Machine-learning estimates, not calculations

| Formula | Method | Remark | Ideal work of separation [J/m^2] |
|---|---|---|---|
| hexagonal Mg(10-11) on top of hexagonal Pd2Si(10-10) | surrogate r2SCAN+rVV10 | - | 2.6 |
| cubic VRh3(100) on top of rhombohedral RbLaO2(10-14) | surrogate r2SCAN+rVV10 | this method failed a lab check: work of separation | 1.6 |
| hexagonal Zr3Al3C5(0001) on top of tetragonal Sn(100) | surrogate r2SCAN+rVV10 | - | 2.1 |
| hexagonal LaCu2(10-11) on top of orthorhombic HfSi(210) | surrogate r2SCAN+rVV10 | - | 2.3 |
| cubic Nb(110) on top of cubic InTe(110) | surrogate r2SCAN+rVV10 | - | 2.3 |
| cubic TiTc(100) on top of hexagonal CrSb(0001) | surrogate r2SCAN+rVV10 | - | 4.4 |
| rhombohedral Sr3V2O8(01-15) on top of tetragonal CuInSe2(101) | surrogate r2SCAN+rVV10 | - | 0.6 |
| TiAl(101) bonded to RuO2(110) (rutile structure) | surrogate r2SCAN+rVV10 | this method has passed no lab check, and failed one on pairs that react | 4.6 |
| cubic HfN(100) on top of tetragonal TmOI(001) | surrogate r2SCAN+rVV10 | this method failed a lab check: work of separation | 0.8 |
| cubic Al(111) on top of tetragonal TiSb2(110) | surrogate r2SCAN+rVV10 | - | 1.7 |
| cubic Ni3Si(100) on top of tetragonal Ba2ZrO4(001) | surrogate r2SCAN+rVV10 | this method failed a lab check: work of separation | 1.3 |
| cubic TiRu(100) on top of trigonal HfS2(0001) | surrogate r2SCAN+rVV10 | this method failed a lab check: work of separation | 2.2 |
| tetragonal Ba2Nb5O9(001) on top of orthorhombic SiSe2(010) | surrogate r2SCAN+rVV10 | this method failed a lab check: work of separation | 0.7 |
| tetragonal In(110) on top of cubic FeNi3(110) | surrogate r2SCAN+rVV10 | - | 2.7 |
| cubic TaIr3(111) on top of tetragonal BaTiO3(100) | surrogate r2SCAN+rVV10 | this method failed a lab check: work of separation | 2.1 |
| cubic YbHg(111) on top of cubic TiW(110) [bcc (110)] | surrogate r2SCAN+rVV10 | - | 2.4 |